These calculated values have been blurred a little, so none is exact

2H-tungsten diselenide, Ta(W)-Hᵢ
functional: approximate DFT-HSE06
binding energy E_b (Fermi level at the conduction band minimum, energy released on pairing): 0.36 eV

InGaZnO4 (space group P2/m), Al on Ga's site next to Li on Zn's site, an ordered alloy
functional: approximate DFT-HSE06
binding energy E_b (Al(Ga)⁰ + Li(Zn)⁺ -> (Al(Ga)–Li(Zn))⁺, energy released on pairing): 0.25 eV

germanium, Al(Ge)-As(Ge)
functional: approximate DFT-HSE06
binding energy E_b (Al(Ge)⁻ + As(Ge)⁺ -> (Al(Ge)–As(Ge))⁰, energy released on pairing): 1.16 eV

gallium phosphide, Zn(Ga)-V(Ga)
functional: approximate DFT-HSE06
remark: the host may rearrange around Zn_Ga–v_Ga(-2); Zn_Ga–v_Ga can rearrange into a lower defect
(2-/3-) level relative to the valence band maximum: 1.26 eV

bixbyite scandium oxide, Ca–vacancy pair moving on the Sc sublattice, 4- charge state
functional: approximate DFT-r2SCAN
remark: The guest and the vacancy have formal charges of one sign, so they may repel, and be kept together only by the definition
migration energy (E_m) for three-dimensional transport: 2.79 eV

cadmium telluride, In(Cd)-Hᵢ
functional: approximate DFT-HSE06
binding energy E_b (In(Cd)⁺ + Hᵢ⁺ -> (In(Cd)–Hᵢ)²⁺, energy released on pairing): -0.32 eV

gallium nitride, V(Ga)-V(N)
functional: approximate DFT-HSE06
remark: a lower state of v_Ga–v_N(+2) may be missing
(2+/+) level's depth below the conduction band minimum: 2.21 eV

bixbyite In2O3 (space group Ia-3), C on O's site next to Si on In's site
functional: approximate DFT-HSE06
remark: C_O–Si_In(+3) has rearranged away from the named sites
binding energy E_b (neutral pair from neutral constituents, energy released on pairing): 1.37 eV

zinc selenide, interstitial Ta (Taᵢ) diffusion, 2+ charge state, unpaired electrons: 3
functional: approximate DFT-HSE06
remark: If the spin changes on the way, to 1 unpaired electrons, the barrier in r2SCAN could be as low as 1.30 eV
migration energy (E_m) for three-dimensional transport: 1.62 eV

gallium arsenide, interstitial Mn (Mnᵢ) diffusion, 1+ charge state, unpaired electrons: 4
functional: approximate DFT-r2SCAN
migration energy (E_m) for three-dimensional transport: 0.13 eV

HfO2 (space group Pca21), Si on Hf's site next to interstitial O
functional: approximate DFT-HSE06
binding energy E_b (Si(Hf)⁰ + Oᵢ²⁻ -> (Si(Hf)–Oᵢ)²⁻, energy released on pairing): 0.99 eV

α-alumina, Mg(Al)-Ti(Al)
functional: approximate DFT-HSE06
binding energy E_b (Mg(Al)⁻ + Ti(Al)⁻ -> (Mg(Al)–Ti(Al))²⁻, energy released on pairing): -0.26 eV

rutile germanium dioxide (space group P4₂/mnm), As(Ge)-N(O)
functional: approximate DFT-HSE06
remark: As_Ge–N_O(+4) has rearranged away from the named sites; As_Ge–N_O(+4) may not be converged
binding energy E_b (As(Ge)⁺ + N(O)³⁺ -> (As(Ge)–N(O))⁴⁺, energy released on pairing): -0.16 eV

beta-gallium oxide, F(O)-Li(Ga)
functional: approximate DFT-HSE06
binding energy E_b (neutral pair from neutral constituents, energy released on pairing): 4.73 eV

monoclinic zirconia, Al(Zr)-Fᵢ
functional: approximate DFT-HSE06
remark: Al_Zr–F_i can rearrange into a lower defect; F_i can rearrange into a lower defect
binding energy E_b (Al(Zr)⁻ + Fᵢ⁻ -> (Al(Zr)–Fᵢ)²⁻, energy released on pairing): -0.28 eV

sinoite (disilicon dinitride oxide), Al(Si)-O(N)
functional: approximate DFT-HSE06
(+/0) level relative to the valence band maximum: -0.45 eV

indium phosphide, P(In)-P(In)
functional: approximate DFT-HSE06
binding energy E_b (P(In)⁰ + P(In)⁰ + 2 e⁻ -> (P(In)–P(In))²⁻, energy released on pairing): 1.14 eV

c-boron nitride, S(N)-Si(B)
functional: approximate DFT-HSE06
binding energy E_b (neutral pair from neutral constituents, energy released on pairing): 0.13 eV

cubic diamond (carbon), Ge(C)-Cᵢ
functional: approximate DFT-HSE06
binding energy E_b (Ge(C)⁰ + Cᵢ⁻ -> (Ge(C)–Cᵢ)⁻, energy released on pairing): 2.33 eV

zircon-type hafnium silicate, F(O)-V(Si)
functional: approximate DFT-HSE06
remark: the host may rearrange around F_O–v_Si(0); F_O–v_Si can rearrange into a lower defect
(0/3-) level relative to the valence band maximum: 2.64 eV

silicon, Ga(Si)-Fᵢ
functional: approximate DFT-HSE06
binding energy E_b (neutral pair from neutral constituents, energy released on pairing): 1.71 eV

wurtzite ZnO (space group P63mc), Ag on Zn's site next to Sn on Zn's site
functional: approximate DFT-HSE06
binding energy E_b (neutral pair from neutral constituents, energy released on pairing): 2.25 eV

Rh (space group Fm-3m), Nb migration by the vacancy mechanism, fcc, on Rh's site, paired with a vacancy of Rh
functional: approximate DFT-r2SCAN
migration energy (E_m) for three-dimensional transport: 1.62 eV

4H-silicon carbide, As(Si)-As(Si)
functional: approximate DFT-HSE06
remark: a level of As_Si–As_Si(0) may be missing
binding energy E_b (As(Si)⁺ + As(Si)⁺ + 2 e⁻ -> (As(Si)–As(Si))⁰, energy released on pairing): -0.52 eV